| compound | theory | VBO (CaCd2As2 − BN) [eV] |
|---|---|---|
| trigonal CaCd2As2(0001) deposited on hexagonal BN(0001) | ML-r2SCAN+rVV10 with HSE06 band edges | 3.04 |